Properties predicted by machine learning (not first-principles results)

formula & method & ΔG_seg at grain boundaries [eV] \\
\hline
Al host with Cl solute at T = 850 K & ML-DFT (r2SCAN) & -1.4 \\
Co host with Zr solute at T = 650 K & ML-DFT (r2SCAN) & -1.0 \\
Ir host with Y solute at T = 550 K & ML-DFT (r2SCAN) & -1.5 \\
Ni host with Rh solute at T = 550 K & ML-DFT (r2SCAN) & -0.3 \\
Au host with Pb solute at T = 600 K & ML-DFT (r2SCAN) & -0.5 \\
Al host with H solute at T = 400 K & ML-DFT (r2SCAN) & -0.2 \\
I in Al at 400 K & ML-DFT (r2SCAN) & -1.8 \\
Cu host with Hf solute at T = 650 K & ML-DFT (r2SCAN) & -0.8 \\
Ni host with C solute at T = 800 K & ML-DFT (r2SCAN) & -0.8 \\
Al host with Se solute at T = 750 K & ML-DFT (r2SCAN) & -0.9 \\
S in Cu at 650 K & ML-DFT (r2SCAN) & -1.0 \\
Cu host with Ga solute at T = 900 K & ML-DFT (r2SCAN) & -0.2 \\
Al host with Te solute at T = 700 K & ML-DFT (r2SCAN) & -1.1 \\
Pt host with Bi solute at T = 600 K & ML-DFT (r2SCAN) & -0.7 \\
Ag host with Zn solute at T = 700 K & ML-DFT (r2SCAN) & -0.1 \\
Be in Al at 800 K & ML-DFT (r2SCAN) & -0.4 \\
Co host with Ba solute at T = 700 K & ML-DFT (r2SCAN) & -2.2 \\
Au host with O solute at T = 650 K & ML-DFT (r2SCAN) & -0.4 \\
Pd host with As solute at T = 850 K & ML-DFT (r2SCAN) & -0.6 \\
Ni host with As solute at T = 800 K & ML-DFT (r2SCAN) & -0.6 \\
Mg in Mo at 800 K & ML-DFT (r2SCAN) & -0.5 \\
Ru host with Ni solute at T = 750 K & ML-DFT (r2SCAN) & -0.4 \\
Pd host with Ir solute at T = 500 K & ML-DFT (r2SCAN) & -0.1 \\
Zn in Au at 800 K & ML-DFT (r2SCAN) & -0.2 \\
W in Al at 450 K & ML-DFT (r2SCAN) & -0.4 \\
Ir host with Cd solute at T = 700 K & ML-DFT (r2SCAN) & -0.8 \\
Cu host with Hg solute at T = 750 K & ML-DFT (r2SCAN) & -0.5 \\
W host with H solute at T = 700 K & ML-DFT (r2SCAN) & -1.4 \\
Pt host with Bi solute at T = 750 K & ML-DFT (r2SCAN) & -0.7 \\
Al host with Ir solute at T = 850 K & ML-DFT (r2SCAN) & -0.6 \\
Ag host with Sr solute at T = 900 K & ML-DFT (r2SCAN) & -0.8 \\
Rh host with Pb solute at T = 550 K & ML-DFT (r2SCAN) & -0.9 \\